{"compound": "Ga4Ir4La3", "space_group": "I-43m", "method": "ML-r2SCAN", "spin polarisation at Fermi level [%]": 10}
{"compound": "Mn5Al2", "space_group": "C2/m", "method": "ML-r2SCAN", "spin polarisation at Fermi level [%]": -8}
{"compound": "CaCu2O4Sb", "space_group": "C2/c", "method": "ML-r2SCAN+U", "spin polarisation at Fermi level [%]": -36}
{"compound": "Cr5P", "space_group": "Cmmm", "method": "ML-r2SCAN", "spin polarisation at Fermi level [%]": 8}